LiK₅Br₆ (No. 12) by ML-HSE06 → predicted E_g 5.65 eV
Rb8SeSBr4 (I-4) by ML-r²SCAN → formation enthalpy -1.65 eV/atom
Co₂Hf (No. 227), (211) surface by ML-r²SCAN → work function Φ 4.11 eV
Li3NbS4 (I-43m), (100) surface, from the bulk band edges by ML-HSE06 → ionisation energy 6.55 eV
I41/amd Sn(101) on P63/mmc GaS(0001) by ML-r²SCAN+rVV10 with HSE06 band edges (remark: this method failed a lab check) → n-type SBH 0.48 eV
Co₃Th₄P₁₅ (No. 15) by ML-r²SCAN → predicted E_g 0.14 eV
NiTiLa (No. 63) by ML-r²SCAN → formation enthalpy -0.17 eV/atom
strontium fluoride (No. 62) by ML-r²SCAN → direction-averaged coefficient of linear thermal expansion (CLTE) at 300 K 20.0 ppm/°C
SnTi₃H₈O₁₂ (No. 182) by ML-r²SCAN → G-modulus 35.9 GPa
non-crystalline AlHfSiON (29.4 at.% Al, 8.1 at.% Hf, 5.1 at.% Si, 31 at.% O and 26.4 at.% N) by ML-r²SCAN+rVV10 (remark: a learned potential made the glass) → formation energy relative to the pure elements -2.36 eV/atom
PdBi₂/MoSSe monolayer (S side down) by ML-r²SCAN+rVV10 → rigid work of separation 0.40 J/m^2
trigonal Ni₂In₃ (101̄0)/monoclinic SrGa₄O₇ (100) by ML-r²SCAN+rVV10 with HSE06 band edges (remark: this method failed a lab check) → n-type SBH 1.27 eV
C₁₅H₁₄CuIN₆O₂ (No. 2) by ML-r²SCAN+rVV10 → predicted E_g 1.32 eV
K2CaPbS4 (P2/m) by ML-r²SCAN → r2SCAN high-frequency relative permittivity 5.58
non-crystalline silicon aluminum calcium boron oxide (Al/(Si+Al+Ca+B) = 0.21, Ca/(Si+Al+Ca+B) = 0.19, B/(Si+Al+Ca+B) = 0.12) by ML-r²SCAN+rVV10 (remark: a learned potential made the glass) → gravimetric density 2.52 g/cm3
OCaNi2 (Pbca) by ML-r²SCAN → intraband plasma frequency 1.73 eV